At the ML-DFT (r2SCAN) level, GaP(110) contacted by LaZn shows an interface energy of -1.5 J/m².

At the ML-DFT (r2SCAN) level, Ti3Ga on CdS(0001) shows an interface energy of -1.0 J/m².

At the ML-DFT (r2SCAN) level, AlGaN₂(0001̄) contacted by MgAu shows an interface energy of 1.5 J/m².

According to ML-DFT (r2SCAN), Zr2Ag on InGaP2(001) has an interface energy of -1.5 J/m².